Surrogate-model predictions

According to surrogate r2SCAN, interstitial Sr diffusion in ordered ferroelectric hafnium zirconate (doubly positive) has a migration barrier of 2.07 eV.
At the ML-predicted HSE06 level, a complex of a substitutional Bi dopant and a substitutional Pd dopant in elemental silicon shows a binding energy E$_b$ ((Bi$_{\mathrm{Si}}$-Pd$_{\mathrm{Si}}$)[-1] formed from Bi$_{\mathrm{Si}}$[0] + Pd$_{\mathrm{Si}}$[-1], energy cost of separating the pair) of 0.79 eV.
According to ML-predicted HSE06, a complex of P on the O site and Li at an interstitial site in m-hafnium dioxide (remark: shallow levels aren't counted) has a (+4/+2) defect level above the top of the valence band of 2.19 eV.
At the ML-predicted HSE06 level, Hf migration by the vacancy mechanism in SiC (space group P63mc) (4H, on Si's site, paired with a vacancy of Si, charge 0) shows a migration barrier of 5.77 eV.
At the ML-predicted HSE06 level, Ge on Ga's site next to K on Ga's site in wurtzite GaN (space group P63mc) (remark: shallow levels aren't counted) shows a (+2/+1) defect level below the bottom of the conduction band of 3.18 eV.
According to estimated HSE06, a complex of Mg on the Si site and interstitial Si in α-quartz silicon dioxide (space group P3$_2$21) has a binding energy E$_b$ ((Mg$_{\mathrm{Si}}$-Si$_{\mathrm{i}}$)[+2] formed from Mg$_{\mathrm{Si}}$[0] + Si$_{\mathrm{i}}$[+2], energy cost of separating the pair) of 4.5 eV.
At the estimated HSE06 level, Fe on Al's site next to interstitial Mn in alpha-Al2O3 (space group R-3c) shows a binding energy E$_b$ (E$_F$ at midgap, energy cost of separating the pair) of 1.29 eV.
At the ML-HSE06 level, a complex of Ag on the Ga site and Na on the Ga site in monoclinic gallia shows a binding energy E$_b$ (Fermi level at the host's own trapped hole's level, energy cost of separating the pair) of 0.68 eV.
At the ML-estimated HSE06 level, a complex of As on the La site and Hf on the La site in hexagonal lanthanum(III) oxide (remark: shallow levels aren't counted) shows a (-1/-3) defect level above the top of the valence band of 4.33 eV.
At the surrogate HSE06 level, La on Ga's site next to O on As's site in zinc-blende GaAs (space group F-43m) shows a binding energy E$_b$ ((La$_{\mathrm{Ga}}$-O$_{\mathrm{As}}$)[-1] formed from La$_{\mathrm{Ga}}$[0] + O$_{\mathrm{As}}$[-1], energy cost of separating the pair) of 1.24 eV.
At the ML-predicted HSE06 level, Mo on Si's site next to S on N's site in Si2N2O (space group Cmc21) (remark: shallow levels aren't counted) shows a (0/-1) defect level above the top of the valence band of 4.98 eV.
At the surrogate HSE06 level, As on In's site next to Mo on In's site in bixbyite In2O3 (space group Ia-3) (remark: shallow levels aren't counted) shows a (+5/+4) defect level above the top of the valence band of 1.05 eV.
According to estimated r2SCAN, interstitial Pt diffusion in ordered crystalline indium gallium zinc oxide (net charge +4) has a migration barrier of 1.86 eV.
At the ML-predicted HSE06 level, F on O's site next to Ti on Ge's site in alpha-quartz GeO2 (space group P3121) shows a binding energy E$_b$ ((F$_{\mathrm{O}}$-Ti$_{\mathrm{Ge}}$)[-1] formed from F$_{\mathrm{O}}$[-1] + Ti$_{\mathrm{Ge}}$[0], energy cost of separating the pair) of 0.33 eV.
According to ML-predicted HSE06, a complex of Cl at an interstitial site and interstitial S in 2H-molybdenum(IV) sulfide (space group P6$_3$/mmc) (remark: shallow levels aren't counted) has a (+1/-1) defect level above the top of the valence band of 0.89 eV.
At the surrogate r2SCAN level, diffusion of the Cu$_{\mathrm{Zr}}$-V$_{\mathrm{Zr}}$ complex in tetragonal zirconium oxide (net charge -6) shows a migration barrier of 2.63 eV.